Surrogate-model predictions

monoclinic HfO2 (P21/c), W on Hf's site next to W on Hf's site | ML-HSE06 (remark: shallow levels aren't counted) | transition level above valence band (+3/+2): 2.56 eV